A fitted model's guesses for real and hypothetical materials

formula	symmetry	functional	remark	result
Sr2SmInSe5	Cmc21	ML-r2SCAN+rVV10	without LO-TO splitting	ω$_{max}$(Γ) 251 cm-1
Co(0001) in contact with Na$_{2}$O(111)	-	ML-r2SCAN+rVV10 with HSE06 band edges	-	n-SBH 2.55 eV
Ba2Al3Ge	Pmm2	ML-r2SCAN	-	formation energy per atom -0.45 eV/atom
interface between crystalline TaAlN$_{2}$ and amorphous Al$_{2}$O$_{3}$, with 4.5 interfacial O atoms per nm²	-	ML-r2SCAN	a learned potential made the glass; this method failed a lab check	effective work function 4.25 eV
Sc$_{3}$OsH$_{4}$(101)	Immm	ML-r2SCAN	-	work function 3.33 eV
amorphous S-Se-Si-Ga-Ge (24 at.% Se, 22 at.% Si, 11 at.% Ga and 5 at.% Ge, balance S)	-	an ML model of a learned potential	-	volumetric mass density 2.79 g/cm3
junction between AlAs$_{1-x}$P$_{x}$ (x = 0.9375) and GaP grown on GaAs(001)	-	ML-HSE06 with spin–orbit coupling	this method failed a lab check	conduction band offset E$_{c}$(GaP) − E$_{c}$(AlAs$_{0.0625}$P$_{0.9375}$) 0.32 eV
Ba$_{4}$Co$_{2}$B$_{2}$PPd$_{5}$(010)	Pm	ML-r2SCAN	-	work function 2.50 eV